Estimated by a model fitted to DFT

crystal; functional; remark; work of separation W_sep [J m-2]
Pd7Se2(001) [P21/c]/LiF(100) [Fm-3m] interface; ML-estimated r2SCAN+rVV10; this method failed a lab check: work of separation; 0.4
Cu(100) [Fm-3m]/Ti3O(0001) [P-31c] interface; ML-estimated r2SCAN+rVV10; -; 4.3
LuMg(110) [Pm-3m]/YB6(110) [Pm-3m] interface; ML-estimated r2SCAN+rVV10; -; 3.5
P4/mmm TiAl(110) on Pmmn TaNi3(001); ML-estimated r2SCAN+rVV10; -; 4.1
ZrC(100) [Fm-3m]/SrH2(100) [Pnma] interface; ML-estimated r2SCAN+rVV10; this method failed a lab check: work of separation; 1.3
LaRu2(100) [Fd-3m]/AuZn(111) [Pm-3m] interface; ML-estimated r2SCAN+rVV10; -; 2.8
Rh(100) [Fm-3m]/SrF2(110) [Fm-3m] interface; ML-estimated r2SCAN+rVV10; this method failed a lab check: work of separation; 0.6
Ho(0001) [P63/mmc]/PtTe2(0001) [P-3m1] interface; ML-estimated r2SCAN+rVV10; -; 2.2
PtS2(0001) [P-3m1]/GaN(110) [F-43m] interface; ML-estimated r2SCAN+rVV10; -; 0.5
Li(110) on GaPO4(01−12) (berlinite structure); ML-estimated r2SCAN+rVV10; this method failed a lab check: a work of adhesion's change between two substrates; 2.4
AuSn(0001) [P63/mmc]/ZrNi3(10-10) [P63/mmc] interface; ML-estimated r2SCAN+rVV10; -; 2.9
Nb3Se4(10-10) [P63/m]/SrBiO3(010) [P21/c] interface; ML-estimated r2SCAN+rVV10; this method failed a lab check: work of separation; 2.4
HfB2(11-20) [P6/mmm]/Sr2SnS4(100) [Ama2] interface; ML-estimated r2SCAN+rVV10; this method failed a lab check: work of separation; 1.3
Rh(111) [Fm-3m]/Sc2O3(100) [Ia-3] interface; ML-estimated r2SCAN+rVV10; this method failed a lab check: work of separation; 1.5
Al2O3(100) [C2/m]/NaBr(100) [Fm-3m] interface; ML-estimated r2SCAN+rVV10; -; 0.3
Pbcn Mo2C(010) on P4/mbm RbAlF4(100); ML-estimated r2SCAN+rVV10; this method failed a lab check: work of separation; 0.9
Cu(111) [Fm-3m]/Nb3Si2(110) [P4/mbm] interface; ML-estimated r2SCAN+rVV10; -; 3.6
SrHCl(001) [P4/nmm]/SrTiO3(110) [Pm-3m] interface; ML-estimated r2SCAN+rVV10; -; 0.3
LaPd3(111) [Pm-3m]/Cu2ZnSiTe4(103) [I-42m] interface; ML-estimated r2SCAN+rVV10; this method failed a lab check: work of separation; 1.8
VP(10-10) [P63/mmc]/Hf5Te4(110) [I4/m] interface; ML-estimated r2SCAN+rVV10; -; 1.2
Pm-3m LaCd(110) on Pm-3m YbIn(100); ML-estimated r2SCAN+rVV10; -; 2
WSe2(0001) [P63/mmc]/Li2Se(110) [Fm-3m] interface; ML-estimated r2SCAN+rVV10; -; 0.3
I41/amd Mo2N(001) on Pm-3m Sc3InN(100); ML-estimated r2SCAN+rVV10; -; 4.7
Cu3Al(001) [Pmmn]/Cu2CdSiSe4(010) [Pmn21] interface; ML-estimated r2SCAN+rVV10; this method failed a lab check: work of separation; 1